These calculated values have been blurred a little, so none is exact

When C on O's site next to N on O's site in HfO2 in Pca21 is calculated with approximate HSE06, the transition level above valence band (0/-1) is 4.12 eV.